Surrogate-model predictions

Task: estimate the ML-estimated r2SCAN+rVV10 result for Fm-3m PrH2(110) on Fm-3m Ag(111).
Answer: ideal work of separation (W_sep) 1.39 J/m2

Q: What does ML-estimated r2SCAN+rVV10 give for a film of InS(101) on RbHoO2(0001)?
A: The ideal work of separation (W_sep) is 0.41 J/m2.

Task: estimate the ML-estimated r2SCAN+rVV10 result for a film of Ti2O(01-11) on Sr(10-10).
Answer: ideal work of separation (W_sep) 1.24 J/m2

Task: estimate the ML-estimated r2SCAN+rVV10 result for P63/mmc WB2(0001) on Fm-3m Pt(111).
Answer: ideal work of separation (W_sep) 5.81 J/m2